However they are worded, all statements below give machine-learned estimates of the named method's results, not calculations or measurements. Some random noise has been added.

The binding energy Eb for neutral defects (positive if bound) that ML-estimated HSE06 assigns to the oxygen–chlorine complex (O(i)–Cl(O)) in monoclinic zirconium dioxide is 3.15 eV.
Note that the ML-estimated HSE06 pairing energy for neutral defects (positive means attraction) for H on As's site next to interstitial Au in zinc-blende GaAs (F-43m) is about 2.57 eV.
Method: ML-estimated HSE06; property: binding energy (positive if they attract) (between neutral defects); structure: Bi on W's site next to Sb on W's site in 2H-WSe2 (P63/mmc); value: 0.3 eV.
The ML-estimated HSE06 value of the association energy (energy cost of separating the pair) for neutral pair from neutral constituents for Se on S's site next to interstitial vanadium in 2H-MoS2 (P63/mmc) is 0.23 eV.
